## Sb (0001)/1L MoSSe (Se side down)
ML-r2SCAN+rVV10 with HSE06 band edges results
remark: this method failed a lab check
electron injection barrier: 0.51 eV

## I4/mcm Ta2Ni(110) on Pm-3m NiAl(110)
ML-r2SCAN+rVV10 results
remark: this method failed a lab check
work of separation (WoS): 4.30 J/m²

## Sn5Zn3La2 [Ibam, orthorhombic]
ML-DFT (r2SCAN) results
K0: 63 GPa

## Mg30MnCrO32 [P4/mmm], (214) surface
ML-DFT (r2SCAN) results
γ_surf: 1.20 J/m²

## Ti2Mg2XeF14 [P-1, triclinic]
ML-DFT (r2SCAN) results
average electron effective mass: 24.6 mₑ

## Cs2ZnZrO4 [I-42m], (110) surface
ML-DFT (r2SCAN) results
valence band maximum below the vacuum level: 4.03 eV

## PrEuMgPdO6 [P-31c]
ML-hybrid DFT (HSE06) results
remark: 4f levels left out
estimated band gap Eg: 2.81 eV

## FeVTa2 [P4/mmm, tetragonal]
ML-DFT (r2SCAN) results
K0: 199 GPa

## Y8As3PS3 [R-3m, rhombohedral]
ML-r2SCAN+rVV10 results
formation energy: -1.90 eV atom⁻¹

## cubic CaKF3, fluorine interstitial migration, ion charge: -1, path: the easiest
ML-HSE06 on a learned potential's paths results
diffusion barrier: 0.27 eV

## PdS2O7 [P2_1/c, monoclinic]
ML-DFT (r2SCAN) results
remark: without LO-TO splitting
highest-frequency Γ mode without LO–TO splitting: 1319 1/cm

## Ag (100)/1L antimonene
ML-r2SCAN+rVV10 with HSE06 band edges results
remark: this method failed a lab check
electron injection barrier: 0.64 eV